Estimates, from a fitted model

Columns: ML-estimated band gap [eV]; ML-estimated hardness [GPa]; ML-estimated thermal conductivity k [W/(m K)]
KPrCdTe3: 1.78 1.19 0.80
YbRbZnS3: 2.59 2.33 1.62
CsFe2BiO5: 1.90 4.23 2.30
Na10Be4Ge5Cu8S23: 2.54 3.17 1.13
Fe2Ti2O5Se2: 0.82 4.95 2.87
LiHf2N3: 2.24 16.4 7.6
Li2TiSe3 (#15): 0.84 1.57 0.98
Mn3Ta1.25Nb0.75O8 (#88): 2.58 6.7 2.22
TbH2.97F0.03: 2.51 6.2 5.2
H4SF2: 6.82 0.64 1.39
La2Yb4Ge2S4O9: 2.64 6.7 2.98
Sr2.4Ca0.6CrN3H0.22: 0.99 5.1 2.10
CsAlSn2O6: 3.92 9.4 4.07
ZnGa2Se2S1.8Te0.2: 2.80 3.24 2.62
NdTaGeO6 (#60): 4.30 9.0 3.03
PdSiS3: 2.04 2.12 8.3